Properties predicted by machine learning for known or invented materials

compound	functional	remark	p-type Schottky barrier [eV]
P63/mmc C (0001)/F-43m NbFeSb (110) Schottky contact	ML-r²SCAN+rVV10 with HSE06 band edges	this method failed a lab check	0.64
I4/mcm Mo2B (001)/Fm-3m RbI (100) Schottky contact	ML-r²SCAN+rVV10 with HSE06 band edges	this method failed a lab check	3.78
P63/mmc Sr(0001) on P63/mmc YSF(0001)	ML-r²SCAN+rVV10 with HSE06 band edges	this method failed a lab check	3.62
Fm-3m LaSe (100)/I4mm Pb2ZrTiO6 (110) [perovskite (100)] Schottky contact	ML-r²SCAN+rVV10 with HSE06 band edges	this method failed a lab check	3.38
P42/mnm RuO2 (110)/Fm-3m Na2S (111) Schottky contact	ML-r²SCAN+rVV10 with HSE06 band edges	this method failed a lab check	1.06
I4/mcm CuAl2(110) on Pnma Tl2BeF4(100)	ML-r²SCAN+rVV10 with HSE06 band edges	this method failed a lab check	3.56
Fddd TiSi2 (111)/Pnma YCuS2 (101) Schottky contact, coincidence cell 4	ML-r²SCAN+rVV10 with HSE06 band edges	this method failed a lab check	1.63
P41212 Ti5Si4 (001)/Pnma YAlO3 (001) Schottky contact, coincidence cell 3	ML-r²SCAN+rVV10 with HSE06 band edges	this method failed a lab check	4.35
P63/mmc Zr2InN (0001)/Pnma TlAgTe (001) Schottky contact	ML-r²SCAN+rVV10 with HSE06 band edges	this method failed a lab check	0.51
I4/mcm Ir3Si (001)/Ia-3 Pr2O3 (100) Schottky contact	ML-r²SCAN+rVV10 with HSE06 band edges	this method failed a lab check; 4f levels left out	2.83
P63/mmc Cd (0001)/P-4m2 AlInAs2 (001) [zincblende (100)] Schottky contact	ML-r²SCAN+rVV10 with HSE06 band edges	this method failed a lab check	0.64
I4/mcm Ir3Si (001)/Pna21 BeSiN2 (100) Schottky contact	ML-r²SCAN+rVV10 with HSE06 band edges	this method failed a lab check	2.70
Fm-3m TiN(100) on Pca21 HfO2(210)	ML-r²SCAN+rVV10 with HSE06 band edges	this method failed a lab check	4.27
I4/mmm ZrAl3(101) on P63/mmc BaAgP(10-10)	ML-r²SCAN+rVV10 with HSE06 band edges	this method failed a lab check	0.17
I41/amd Zr9S2 (001)/P31c Si3N4 (10-10) Schottky contact	ML-r²SCAN+rVV10 with HSE06 band edges	this method failed a lab check	2.77
P63/mmc MnAs (10-10)/Pnma Sr3SiO (100) Schottky contact	ML-r²SCAN+rVV10 with HSE06 band edges	this method failed a lab check	-0.12
P-62m Pd2Si (10-10)/P63/mmc GaSe (0001) Schottky contact	ML-r²SCAN+rVV10 with HSE06 band edges	this method failed a lab check	1.34
Pnma Co2Si (001)/Fm-3m BaS (100) Schottky contact	ML-r²SCAN+rVV10 with HSE06 band edges	this method failed a lab check	2.36
P4132 Ta3Al2C (100)/Fm-3m TbN (100) Schottky contact	ML-r²SCAN+rVV10 with HSE06 band edges	this method failed a lab check; 4f levels left out	1.04
R-3m Y2C(0001) on P-3m1 CaI2(0001)	ML-r²SCAN+rVV10 with HSE06 band edges	this method failed a lab check	3.67
Fm-3m Au (111)/P63mc GaN (11-20) Schottky contact	ML-r²SCAN+rVV10 with HSE06 band edges	this method failed a lab check	1.80
P4/mmm TiAl (101)/P42/nmc HfO2 (100) Schottky contact	ML-r²SCAN+rVV10 with HSE06 band edges	this method failed a lab check	4.76
Pm-3m TbMg (111)/R-3m Ba3As2O8 (01-12) Schottky contact	ML-r²SCAN+rVV10 with HSE06 band edges	this method failed a lab check; 4f levels left out	5.43
I4/mmm VNi3 (001)/Fm-3m KCl (100) Schottky contact	ML-r²SCAN+rVV10 with HSE06 band edges	this method failed a lab check	5.23